Calculated results with some random noise added

[approximate HSE06] wurtzite GaN, Ge-on-Ga substitution as a nearest neighbour of a single P atom replacing N: neutral-state association energy = 0.35 eV
[approximate HSE06] Hf0.5Zr0.5O2 in hafnia's polar orthorhombic form, with Hf and Zr in alternate (001) planes, interstitially diffusing Ge carrying total charge +4: migration barrier (along [1 0 0]) = 2.43 eV
[approximate HSE06] HfO2 (space group Pca21), N substituting for O paired with Sc on the Hf site (remark: the host may rearrange around N_O–Sc_Hf(+4); N_O–Sc_Hf(+4) may not be converged; the host may rearrange around N_O(+5); N_O(+5) may not be converged): binding energy (positive if they attract) (N_O(+5) + Sc_Hf(-1) → N_O–Sc_Hf(+4)) = 1.69 eV
[approximate HSE06] sapphire (Al2O3), N on O's site next to a vacancy of Al (remark: N_O–v_Al can rearrange into a lower defect; v_Al can rearrange into a lower defect): binding energy when E_F lies at mid-gap = -1.18 eV
[approximate HSE06] silicon, nearest-neighbor pair of interstitial hydrogen and a germanium atom occupying a silicon site: transition level for +1/-1 relative to the VBM = 0.27 eV
[approximate HSE06] m-ZrO2, Nb occupying one Zr site directly beside C at a site normally held by O (remark: C_O–Nb_Zr(+7) may not be converged; the host may rearrange around C_O–Nb_Zr(+5); C_O–Nb_Zr(+5) may not be converged): energy of the +7/+5 transition above the valence band top = 2.25 eV
[approximate HSE06] β-Ga2O3, Fe on Ga's site next to N on O's site: binding energy at E_F = mid-gap = 0.1 eV
[approximate HSE06] 3C-SiC, N on C's site next to O on C's site: position of the +2/+1 level above the VBM = 1.71 eV